Machine-learning estimates, not calculations

When an oxygen atom at an interstitial site beside substitutional rhenium on the silicon sublattice in α-quartz SiO2 is calculated with ML-predicted HSE06 (remark: shallow levels aren't counted), the location of ε(0/-1) above the valence band edge is 4.33 eV.

When Ba on C's site next to Cl on C's site in 3C-SiC is calculated with estimated HSE06 (remark: shallow levels aren't counted), the +1/0 level, VBM-referenced is 1.97 eV.